At the ML-r2SCAN level, intermetallic MnRu7 (space group P-6m2, No. 187) shows a direction-averaged coefficient of linear thermal expansion (CLTE) at 300 K of 7.4 10⁻⁶/K.

According to ML-r²SCAN, quasi-harmonic to first order, Cu63Sb (space group Fm-3m) has a r²SCAN orientation-averaged coefficient of linear thermal expansion at 300 K of 15.6 10⁻⁶/K.

According to ML-r²SCAN+rVV10, indium aluminum antimonide (In3AlSb4) (space group P-43m, No. 215) has a direction-averaged coefficient of linear thermal expansion (CLTE) at 300 K of 5.2 10⁻⁶/K.

At the ML-r²SCAN, quasi-harmonic to first order level, SrNi2Ge (space group P63/mmc) shows a r²SCAN orientation-averaged coefficient of linear thermal expansion at 300 K of 12.7 10⁻⁶/K.

At the ML-r²SCAN, quasi-harmonic to first order level, GeCo (space group Fd-3m) shows a r²SCAN orientation-averaged coefficient of linear thermal expansion at 300 K of 11.4 10⁻⁶/K.

At the ML-r2SCAN level, BCuGeP3 (space group Cm, No. 8) shows a direction-averaged coefficient of linear thermal expansion (CLTE) at 300 K of 6.2 10⁻⁶/K.

According to ML-r²SCAN, quasi-harmonic to first order, strontium copper gallium phosphide (SrCuGaP2) (space group P21/c, No. 14) has a r²SCAN orientation-averaged coefficient of linear thermal expansion at 300 K of 13.5 10⁻⁶/K.

According to ML-r²SCAN, quasi-harmonic to first order, La6TiCu3O14 (space group I-42d) has a r²SCAN orientation-averaged coefficient of linear thermal expansion at 300 K of 10.0 10⁻⁶/K.

At the ML-r2SCAN level, intermetallic BaHf10Zn6Ni2 (space group P4/mmm, No. 123) shows a direction-averaged coefficient of linear thermal expansion (CLTE) at 300 K of 10.0 10⁻⁶/K.

At the ML-r²SCAN, quasi-harmonic to first order level, intermetallic TaAlIr (space group Pnma, No. 62) shows a r²SCAN orientation-averaged coefficient of linear thermal expansion at 300 K of 6.8 10⁻⁶/K.

At the ML-r²SCAN, quasi-harmonic to first order level, lanthanum titanium carbide (LaTi4C5) (space group I4/m, No. 87) shows a r²SCAN orientation-averaged coefficient of linear thermal expansion at 300 K of 7.8 10⁻⁶/K.

According to ML-r2SCAN, Ag7PS6 (space group P213, No. 198) has a direction-averaged coefficient of linear thermal expansion (CLTE) at 300 K of 18.1 10⁻⁶/K.

At the ML-r²SCAN, quasi-harmonic to first order level, sodium lithium tin fluoride (NaLiSn4F18) (space group Aea2, No. 41) shows a r²SCAN orientation-averaged coefficient of linear thermal expansion at 300 K of 23.8 10⁻⁶/K.

According to ML-r2SCAN, AlBa3O8SiY (space group P4/ncc, No. 130) has a direction-averaged coefficient of linear thermal expansion (CLTE) at 300 K of 10.1 10⁻⁶/K.

According to ML-r²SCAN, quasi-harmonic to first order, titanium hafnium nitride (TiHf2N2) (space group C2/c, No. 15) has a r²SCAN orientation-averaged coefficient of linear thermal expansion at 300 K of 6.1 10⁻⁶/K.

At the ML-r²SCAN, quasi-harmonic to first order level, Sc2VN3 (space group Immm) shows a r²SCAN orientation-averaged coefficient of linear thermal expansion at 300 K of 7.7 10⁻⁶/K.

According to ML-r2SCAN, Cu5Ni5Pd2Pt4Rh4 (space group P3m1, No. 156) has a direction-averaged coefficient of linear thermal expansion (CLTE) at 300 K of 10.9 10⁻⁶/K.

According to ML-r²SCAN, quasi-harmonic to first order, magnesium titanium nitride (MgTi2N3) (space group I4mm, No. 107) has a r²SCAN orientation-averaged coefficient of linear thermal expansion at 300 K of 8.5 10⁻⁶/K.

At the ML-r2SCAN level, nickel titanium tantalum oxide (NiTiTaO6) (space group P42nm, No. 102) shows a direction-averaged coefficient of linear thermal expansion (CLTE) at 300 K of 6.2 10⁻⁶/K.

At the ML-r²SCAN, quasi-harmonic to first order level, intermetallic Fe7Ga (space group Im-3m, No. 229) shows a r²SCAN orientation-averaged coefficient of linear thermal expansion at 300 K of 11.7 10⁻⁶/K.

According to ML-r²SCAN+rVV10, quasi-harmonic to first order, magnesium hafnium beryllium boride (Mg3HfBe2B26) (space group C2, No. 5) has a r²SCAN orientation-averaged coefficient of linear thermal expansion at 300 K of 4.8 10⁻⁶/K.

According to ML-r²SCAN, quasi-harmonic to first order, barium tantalum molybdenum oxide (Ba2TaMoO6) (space group Fm-3m, No. 225) has a r²SCAN orientation-averaged coefficient of linear thermal expansion at 300 K of 6.8 10⁻⁶/K.

According to ML-r²SCAN, quasi-harmonic to first order, Lu4Re2C (space group Fd-3m) has a r²SCAN orientation-averaged coefficient of linear thermal expansion at 300 K of 7.1 10⁻⁶/K.

At the ML-r²SCAN, quasi-harmonic to first order level, Ge2MnO6 (space group P42/mnm, No. 136) shows a r²SCAN orientation-averaged coefficient of linear thermal expansion at 300 K of 4.9 10⁻⁶/K.